{"formula": "Cu3Au gate on a-HfO2, interfacial oxygen 2 nm⁻²", "xc": "ML-r2SCAN meta-GGA", "remark": "a learned potential made the glass", "unrelaxed work of separation [J/m²]": 2.1}
{"formula": "crystalline Sr3Al gate on a-Al2O3, interfacial oxygen 4.5 nm⁻²", "xc": "ML-r2SCAN meta-GGA", "remark": "a learned potential made the glass", "unrelaxed work of separation [J/m²]": 2.5}
{"formula": "IrLa on amorphous SiO2", "xc": "ML-r2SCAN meta-GGA", "remark": "a learned potential made the glass", "unrelaxed work of separation [J/m²]": 1.8}
{"formula": "crystalline HfAlN2 gate on a-Al2O3", "xc": "ML-r2SCAN meta-GGA", "remark": "a learned potential made the glass", "unrelaxed work of separation [J/m²]": 2.6}
{"formula": "Ru3Mg gate on a-SiO2", "xc": "ML-r2SCAN meta-GGA", "remark": "a learned potential made the glass", "unrelaxed work of separation [J/m²]": 1.4}
{"formula": "Ca3Zn gate on a-Al2O3", "xc": "ML-r2SCAN meta-GGA", "remark": "a learned potential made the glass", "unrelaxed work of separation [J/m²]": 2.8}
{"formula": "GaLu gate on a-SiO2", "xc": "ML-r2SCAN meta-GGA", "remark": "a learned potential made the glass", "unrelaxed work of separation [J/m²]": 2.1}
{"formula": "largely disordered IrLu gate on a-HfO2", "xc": "ML-r2SCAN meta-GGA", "remark": "a learned potential made the glass", "unrelaxed work of separation [J/m²]": 4.4}
{"formula": "largely disordered NiTa gate on a-ZrO2", "xc": "ML-r2SCAN meta-GGA", "remark": "a learned potential made the glass", "unrelaxed work of separation [J/m²]": 3.8}
{"formula": "crystalline Sc3Zr gate on a-ZrO2, interfacial oxygen 4.5 nm⁻²", "xc": "ML-r2SCAN meta-GGA", "remark": "a learned potential made the glass", "unrelaxed work of separation [J/m²]": 4.5}
{"formula": "TiNb3 gate on a-Al2O3", "xc": "ML-r2SCAN meta-GGA", "remark": "a learned potential made the glass", "unrelaxed work of separation [J/m²]": 3.3}
{"formula": "Mo3Os gate on a-ZrO2", "xc": "ML-r2SCAN meta-GGA", "remark": "a learned potential made the glass", "unrelaxed work of separation [J/m²]": 3.0}
{"formula": "Ni3Rh gate on a-HfSiO4, interfacial oxygen 7 nm⁻²", "xc": "ML-r2SCAN meta-GGA", "remark": "a learned potential made the glass", "unrelaxed work of separation [J/m²]": 1.4}
{"formula": "crystalline Ta3Ni gate on a-HfO2", "xc": "ML-r2SCAN meta-GGA", "remark": "a learned potential made the glass", "unrelaxed work of separation [J/m²]": 3.5}
{"formula": "Sr3Ca on amorphous SiO2", "xc": "ML-r2SCAN meta-GGA", "remark": "a learned potential made the glass", "unrelaxed work of separation [J/m²]": 3.2}
{"formula": "Y3Ir gate on a-HfO2", "xc": "ML-r2SCAN meta-GGA", "remark": "a learned potential made the glass", "unrelaxed work of separation [J/m²]": 3.3}
{"formula": "CaIr gate on a-HfO2, interfacial oxygen 7 nm⁻²", "xc": "ML-r2SCAN meta-GGA", "remark": "a learned potential made the glass", "unrelaxed work of separation [J/m²]": 3.1}
{"formula": "CuSi gate on a-HfO2", "xc": "ML-r2SCAN meta-GGA", "remark": "a learned potential made the glass", "unrelaxed work of separation [J/m²]": 1.5}
{"formula": "crystalline AgTi on amorphous HfSiO4", "xc": "ML-r2SCAN meta-GGA", "remark": "a learned potential made the glass", "unrelaxed work of separation [J/m²]": 1.9}
{"formula": "Al3Zr gate on a-HfSiO4, interfacial oxygen 7 nm⁻²", "xc": "ML-r2SCAN meta-GGA", "remark": "a learned potential made the glass", "unrelaxed work of separation [J/m²]": 1.9}
{"formula": "SiIr on amorphous HfSiO4", "xc": "ML-r2SCAN meta-GGA", "remark": "a learned potential made the glass", "unrelaxed work of separation [J/m²]": 1.1}
{"formula": "Ir3Mo gate on a-HfSiO4", "xc": "ML-r2SCAN meta-GGA", "remark": "a learned potential made the glass", "unrelaxed work of separation [J/m²]": 1.3}
{"formula": "Ag3Y on amorphous Al2O3", "xc": "ML-r2SCAN meta-GGA", "remark": "a learned potential made the glass", "unrelaxed work of separation [J/m²]": 1.9}
{"formula": "largely disordered IrNb gate on a-ZrO2", "xc": "ML-r2SCAN meta-GGA", "remark": "a learned potential made the glass", "unrelaxed work of separation [J/m²]": 4.1}
{"formula": "largely disordered CdPt on amorphous ZrO2", "xc": "ML-r2SCAN meta-GGA", "remark": "a learned potential made the glass", "unrelaxed work of separation [J/m²]": 1.4}
{"formula": "IrSi3 gate on a-SiO2", "xc": "ML-r2SCAN meta-GGA", "remark": "a learned potential made the glass", "unrelaxed work of separation [J/m²]": 0.7}
{"formula": "largely disordered InY on amorphous SiO2", "xc": "ML-r2SCAN meta-GGA", "remark": "a learned potential made the glass", "unrelaxed work of separation [J/m²]": 2.5}
{"formula": "largely disordered HfNi gate on a-ZrO2", "xc": "ML-r2SCAN meta-GGA", "remark": "a learned potential made the glass", "unrelaxed work of separation [J/m²]": 4.5}
{"formula": "crystalline Ta3Pd gate on a-ZrO2, interfacial oxygen 2 nm⁻²", "xc": "ML-r2SCAN meta-GGA", "remark": "a learned potential made the glass", "unrelaxed work of separation [J/m²]": 3.7}
{"formula": "Sb3Hf on amorphous Al2O3 with 7 O/nm² between them", "xc": "ML-r2SCAN meta-GGA", "remark": "a learned potential made the glass", "unrelaxed work of separation [J/m²]": 2.6}
{"formula": "HfAl gate on a-ZrO2", "xc": "ML-r2SCAN meta-GGA", "remark": "a learned potential made the glass", "unrelaxed work of separation [J/m²]": 3.2}
{"formula": "AlCo gate on a-SiO2", "xc": "ML-r2SCAN meta-GGA", "remark": "a learned potential made the glass", "unrelaxed work of separation [J/m²]": 0.7}